- Na2CuCdScTe4 [Cm]: ML-DFT (r2SCAN) κL (avg., isotopically pure, 300 K, r2SCAN-BTE) 0.69 W/m-K
- Mg₃HgS₄ [Pmn2₁], calculated at 300 K: ML-DFT (r2SCAN) κ_lat without phonon-isotope scattering 3.7 W/m-K
- ScBiSe₃ [R3c]: ML-r2SCAN+rVV10 κL (avg., isotopically pure, 300 K, r2SCAN-BTE) 1.66 W/m-K
- Cs₂GeH₂ [I4₁/amd], calculated at 300 K: ML-r2SCAN+rVV10 κ_lat without phonon-isotope scattering 0.79 W/m-K